## amorphous In0.35La0.35Si0.2Ti0.1O1.65
ML-r²SCAN+rVV10 results
remark: a learned potential made the glass
Young's modulus: 87 GPa

## Zr0.56Ta0.19Cu0.16B0.09 glass
ML-r2SCAN results
remark: a learned potential made the glass; the modulus is about 15% above a fully relaxed glass's
Young's modulus: 84 GPa

## amorphous Ge26P40Se34
ML-r²SCAN+rVV10 results
remark: a learned potential made the glass
Young's modulus: 28.3 GPa

## amorphous Fe0.26Zr0.18Nb0.07C0.49
ML-r2SCAN results
remark: a learned potential made the glass; the modulus is about 15% above a fully relaxed glass's
Young's modulus: 170 GPa